# Properties predicted by machine learning for materials that may not exist (not calculations)

According to ML-DFT-r2SCAN, Si(001) contacted by ErH2, with segregated Ag has a specific interface energy γ$_{i}$ of 0.61 J/m^2.

According to ML-r2SCAN+D3, a-As$_{40}$Te$_{8}$Se$_{52}$ (remark: a learned potential made the glass) has a predicted band gap excluding tail states of 1.56 eV.

At the ML-DFT-r2SCAN level, Cs$_{2}$Ba$_{4}$AuZn$_{4}$Ge$_{5}$Si$_{24}$ (I$\bar{4}$) shows an E$_{f}$ of -0.18 eV per atom.

At the ML-r2SCAN+rVV10 with HSE06 band edges level, an Ag atom occupying a S lattice site ($\mathrm{Ag_{S}}$) in ordered K$_{1.5}$Na$_{0.5}$HfS$_{3}$ (C2/m) (under the most favorable growth conditions for the defect) (remark: further charges may be stable) shows a midgap formation energy of 1.79 eV.

At the ML model of a dielectric-dependent hybrid + spin-orbit coupling level, PbTi$_{0.25}$Ge$_{0.75}$O$_{3}$/LaAl$_{0.5}$Y$_{0.5}$O$_{3}$, (001) orientation, at the in-plane lattice constant of PrScO$_{3}$ (remark: this method failed a lab check) shows a conduction band offset of the second layer with respect to the first layer of 3.25 eV.

According to ML-r2SCAN+rVV10, NaNbS6 (Cc) has an average lattice thermal conductivity κ$_{L}$ at 300 K without isotope scattering (Boltzmann transport equation, r2SCAN) of 1.04 W m⁻¹ K⁻¹.

At the ML model of a learned potential level, amorphous Si79Al10Mg7La4 oxide shows a density (d) of 2.45 g/cm^3.

According to ML-DFT-HSE06, Ba$_{3}$Cr$_{2}$TaO$_{9}$ (Ama2) has a predicted VBM–CBM gap of 1.03 eV.

According to ML-r2SCAN+rVV10, the Sr (111)–VC (110) interface (remark: this method failed a lab check) has a W$_{sep}$ of 2.67 J/m^2.

According to ML-DFT-HSE06, the (120) face of NiF$_{2}$ (Pnma) (from the bulk band edges) has an ionization potential of 9.23 eV.

At the ML-DFT-r2SCAN level, NaZnGa3P4 (P3m1) shows a G of 40.2 GPa.

At the ML-DFT-r2SCAN level, SrCu$_{4}$Pt$_{2}$ (I4/mcm) shows an E$_{f}$ of -0.32 eV per atom.